Machine-learning estimates for real and hypothetical materials (not first-principles results):

At the ML-r2SCAN meta-GGA level, the Sr impurity in HCP Co at T = 750 K shows a GB segregation free energy of -1.85 eV. At the ML-r2SCAN meta-GGA level, the (10-10) surface of V3AlC2 (space group P63/mmc) shows a work function of 4.27 eV. At the ML-r2SCAN meta-GGA level, monoclinic CuNi3Rh2S7 (space group #12) shows an estimated energy gap of 0.00 eV. At the ML-r2SCAN meta-GGA level, rhombohedral RbHf2Tl3O6 (space group #148) (remark: without LO-TO splitting) shows a highest Γ-point phonon frequency of 658 cm⁻¹. According to ML-r2SCAN+rVV10, an AgScO2(01-12)/MgGeN2(100) junction (remark: this method failed a lab check) has an ideal work of separation (W_sep) of 1.77 J/m2. According to ML-r2SCAN meta-GGA, orthorhombic BaMg2ZnF8 (space group #65) (absolute temperature 300 K) has a phonon thermal conductivity of the isotopically pure crystal of 2.73 W/mK. At the ML-r2SCAN meta-GGA level, rhombohedral Na3Al3HfO8 (space group #166) shows an electron effective mass m* of 0.50 m0. At the ML-r2SCAN+rVV10 level, monolayer PtSe2 on Td-WTe2 shows an unrelaxed separation energy per unit area of 0.27 J/m2. At the ML-HSE06 hybrid DFT level, Ta4In4NiIr3 (space group R-3) shows a high-frequency dielectric constant of 18.3. At the ML-r2SCAN+rVV10 level, the (101) facet of orthorhombic titanium trisulfide (space group #62) (from the bulk band edges) shows an IP of 5.30 eV. According to ML-HSE06 hybrid DFT, glassy germanium-arsenic-antimony-tellurium (10 at.% Ge, 18 at.% As, 6 at.% Sb and 66 at.% Te) (remark: a learned potential made the glass) has an estimated band gap E_g excluding band-tail states of 1.28 eV. According to ML-r2SCAN+rVV10 with HSE06 band edges, P-site Ge in orthorhombic In4NP3 (space group #38) (in the growth limit that most favours this defect) (remark: further charges may be stable) has a defect formation energy at mid-gap of 1.17 eV. According to ML-r2SCAN+rVV10, rhombohedral Ba2SrAs (space group #160) has an estimated energy gap of 0.00 eV. According to ML-r2SCAN meta-GGA, amorphous SiO2/HfO2 with an oxide layer of 75% Sn and 25% B (remark: a learned potential made the glass; this method failed a lab check; the HfO2 is largely crystalline) has a gate threshold voltage shift of -0.041 V. According to ML-r2SCAN with HSE06's shift, glassy Si-Zr-B-O (cation ratio Si:Zr:B = 65:24:11) (remark: a learned potential made the glass; this method failed a lab check) has an estimated optical gap E_opt from Tauc extrapolation of 5.95 eV. According to ML-r2SCAN with HSE06's shift, amorphous Ta79Y12Si9 oxide (remark: a learned potential made the glass; this method failed a lab check) has an estimated optical gap E_opt from Tauc extrapolation of 4.77 eV.